Surrogate-model predictions

ML-HSE06 run on diamond-cubic Ge (Fd-3m), nearest-neighbour pair of P on the Ge sublattice and Te at a site normally held by Ge (remark: shallow levels aren't counted) finished: transition level above valence band (+2/+1) = 0.15 eV
ML-estimated HSE06 run on theta-Al2O3, C on Al's site next to a vacancy of O (remark: shallow levels aren't counted) finished: ε(-1/-2) above the valence band maximum = 6.01 eV
ML-HSE06 run on α-quartz SiO2, complex of substitutional Be on the Si site and Al at a site normally held by Si at nearest-neighbour separation (remark: shallow levels aren't counted) finished: energy of the -1/-2 transition above the valence band top = 3.2 eV
estimated HSE06 run on silicon, Br_Si-Cl_i pair (remark: shallow levels aren't counted) finished: thermodynamic +2/+1 level above the valence band = 0.49 eV
ML-HSE06 run on 4H-SiC, interstitial N paired with Bi occupying one Si site at nearest-neighbour distance (remark: shallow levels aren't counted) finished: +1/0 level relative to the VBM = 1.08 eV
estimated HSE06 run on anatase (TiO2), complex of Ca substituting for Ti and Mg substituting for Ti (remark: shallow levels aren't counted) finished: +1/0 level, VBM-referenced = 0.79 eV
ML-estimated HSE06 run on β-Ga2O3, Nb atom occupying a Ga site paired with interstitial Na (remark: shallow levels aren't counted) finished: +3/+2 thermodynamic level (from VBM) = 2.45 eV
ML-predicted HSE06 run on monoclinic ZrO2, one Fe atom in place of a host Zr atom and Nb on the Zr sublattice on neighbouring sites (remark: shallow levels aren't counted) finished: -2/-3 level relative to the VBM = 4.83 eV
ML-HSE06 run on cubic BAs, complex of substitutional silicon on the arsenic sublattice and titanium on the boron site (remark: shallow levels aren't counted) finished: 0/-1 charge-state transition energy above the VBM = 1.71 eV
surrogate HSE06 run on Hf0.5Zr0.5O2 in hafnia's polar orthorhombic form, with Hf and Zr in alternate (001) planes, La occupying one Zr site with an extra Be atom between lattice sites as its nearest neighbour (remark: shallow levels aren't counted) finished: thermodynamic -1/-3 level above the valence band = 5.36 eV
ML-predicted HSE06 run on zinc-blende ZnTe, Re_Zn substitutional defect adjacent to interstitial Ni (remark: shallow levels aren't counted) finished: +1/0 level relative to the VBM = 1.06 eV
ML-HSE06 run on fluorite CaF2, Ge-on-Ca substitution adjacent to the Mg-on-Ca substitution (remark: shallow levels aren't counted) finished: (0/-2) level measured from the valence band maximum = 7.66 eV
ML-HSE06 run on cubic Y2O3, complex of Al at a site normally held by Y and one As atom in place of a host O atom at nearest-neighbour separation (remark: shallow levels aren't counted) finished: transition level above valence band (0/-1) = 2.97 eV
ML-estimated HSE06 run on bulk 2H-WS2, Mg on W's site next to interstitial H (remark: shallow levels aren't counted) finished: -1/-2 level, VBM-referenced = 0.59 eV
ML-predicted HSE06 run on wurtzite AlN, phosphorus in place of one aluminum atom next to a tin atom occupying an aluminum site (remark: shallow levels aren't counted) finished: transition level above valence band (-1/-3) = 5.28 eV
estimated HSE06 run on polar orthorhombic HfO2, Na_Hf-Sc_Hf complex (remark: shallow levels aren't counted) finished: thermodynamic charge transition level (-2/-4) from the valence band = 1.91 eV